ML estimates for real and hypothetical materials:

With ML-r²SCAN, we obtain for Pt3Sc2Zr [#38] a predicted band gap of 0.00 eV.